BNbO4 (C2/m), interstitial O | ML-HSE06 (remark: further charges may be stable) | trap level E_t − E_v (+1/0) 1.92 eV
interface between Al₃Sc(111) and NaTaO₃(001) | ML-r2SCAN+rVV10 (remark: this method failed a lab check) | interfacial work of separation 1.22 J/m2